ML estimates (not first-principles results):

ML-r2SCAN+rVV10 predicts that a film of L21 Co2FeAl (100) on antiperovskite Na3OCl (110) (remark: this method failed a lab check) has a work of separation per unit area of 0.86 J m-2. ML-r2SCAN+rVV10 gives a film of monoclinic SrBi2O4 (100) on orthorhombic Cu2GeTe3 (121), lattice match 2 (remark: this method failed a lab check) a work of separation per unit area of 0.33 J m-2. ML-r2SCAN+rVV10 gives a film of rhombohedral RbDyS2 (11-20) on monoclinic ZrO2 (110) (remark: this method failed a lab check) a work of separation per unit area of 1.05 J m-2. ML-r2SCAN+rVV10 predicts that a film of Heusler Co2MnSn (100) on orthorhombic Rb2PtS2 (001) (remark: this method failed a lab check) has a work of separation per unit area of 0.52 J m-2. ML-r2SCAN+rVV10 predicts that Pm-3m HoTl(110) on Pmn21 Cu2MgSiS4(010) (remark: this method failed a lab check) has a work of separation per unit area of 1.18 J m-2. ML-r2SCAN+rVV10 predicts that a film of chalcopyrite MgGeP2 (001) on orthorhombic BaSiO3 (001) (remark: this method failed a lab check) has a work of separation per unit area of 0.81 J m-2. ML-r2SCAN+rVV10 gives a film of cubic NaBr (100) on fcc Co (111) (remark: this method failed a lab check) a work of separation per unit area of 0.68 J m-2. ML-r2SCAN+rVV10 gives a film of trigonal CaMg2As2 (0001) on monoclinic Ga2O3 (100) (remark: this method failed a lab check) a work of separation per unit area of 0.90 J m-2. ML-r2SCAN+rVV10 predicts that a film of hexagonal Si3N4 (10-10) on tetragonal PbTiO3 (210) (remark: this method failed a lab check) has a work of separation per unit area of 2.64 J m-2. ML-r2SCAN+rVV10 gives Fm-3m PbS(100) on Pm-3m TaIr3(111) (remark: this method failed a lab check) a work of separation per unit area of 2.14 J m-2. ML-r2SCAN+rVV10 predicts that a film of hexagonal Ru (0001) on fcc Pd (111), lattice match 3 (remark: this method failed a lab check) has a work of separation per unit area of 4.82 J m-2. ML-r2SCAN+rVV10 predicts that a film of hexagonal MoS2 (0001) on cubic Th3P4 (100) (remark: this method failed a lab check) has a work of separation per unit area of 0.65 J m-2. ML-r2SCAN+rVV10 predicts that a film of orthorhombic TiSi (001) on trigonal Te (10-10) (remark: this method failed a lab check) has a work of separation per unit area of 1.49 J m-2. ML-r2SCAN+rVV10 gives a film of CsCl-type LiTl (110) on rhombohedral NaHoS2 (10-14) (remark: this method failed a lab check) a work of separation per unit area of 0.60 J m-2. ML-r2SCAN+rVV10 gives a film of AlB2-type YSi2 (10-11) on orthorhombic YGe (010) (remark: this method failed a lab check) a work of separation per unit area of 1.70 J m-2. ML-r2SCAN+rVV10 predicts that a film of orthorhombic V3B4 (112) on cubic GaSb (100) (remark: this method failed a lab check) has a work of separation per unit area of 2.02 J m-2. ML-r2SCAN+rVV10 predicts that a film of hexagonal BaAg5 (11-21) on tetragonal Bi2O2Se (112) (remark: this method failed a lab check) has a work of separation per unit area of 1.19 J m-2. ML-r2SCAN+rVV10 gives a film of fcc Cu (111) on hexagonal Ti2InN (0001) (remark: this method failed a lab check) a work of separation per unit area of 4.27 J m-2. ML-r2SCAN+rVV10 predicts that a film of hexagonal Zr (10-11) on scheelite CaWO4 (101) (remark: this method failed a lab check) has a work of separation per unit area of 1.77 J m-2. ML-r2SCAN+rVV10 predicts that a film of hexagonal BN (0001) on tetragonal Ba2SnO4 (001), lattice match 2 (remark: this method failed a lab check) has a work of separation per unit area of 0.34 J m-2. ML-r2SCAN+rVV10 predicts that P63mc ZnO(11-20) on F-43m SiGe(110), fit 2 (remark: this method failed a lab check) has a work of separation per unit area of 1.78 J m-2. ML-r2SCAN+rVV10 gives a film of monoclinic Pd7Se2 (100) on CsCl-type SmRh (111) (remark: this method failed a lab check) a work of separation per unit area of 3.41 J m-2. ML-r2SCAN+rVV10 predicts that Fm-3m Pt(111) on Ibam V6Si5(110) (remark: this method failed a lab check) has a work of separation per unit area of 5.04 J m-2. ML-r2SCAN+rVV10 gives a film of orthorhombic SrSnO3 (001) on orthorhombic AlGaN2 (100) [wurtzite (11-20)] (remark: this method failed a lab check) a work of separation per unit area of 3.04 J m-2.